RbIn3Ag2SO6 (space group C2), interstitial Ag, in the growth that favours it most / ML-r2SCAN with HSE06 band edges (remark: further charges may be stable) / formation energy in the 0 charge state with the Fermi level at the valence band maximum: 1.5 eV
copper zirconium telluride (Cu2ZrTe3) (space group #12), Fe_Cu defect, in the growth that favours it most / ML-r2SCAN+rVV10 with HSE06 band edges (remark: further charges may be stable) / formation energy in the 0 charge state with the Fermi level at the valence band maximum: 0.4 eV